A fitted model's guesses for real and hypothetical materials:

Compound & Symmetry & Method & Result \\
\hline
XeF$_{2}$ (101) [I4/mmm]/Rb$_{2}$P$_{3}$ (011) [Fmmm] heterointerface & - & ML-r2SCAN+rVV10 with HSE06 band edges & ΔE$_{v}$ (XeF$_{2}$ relative to Rb$_{2}$P$_{3}$) -2.79 eV \\
BeNiGe2O6 & C2/c & ML-r2SCAN+U and HSE06 & ion-clamped dielectric constant 3.41 \\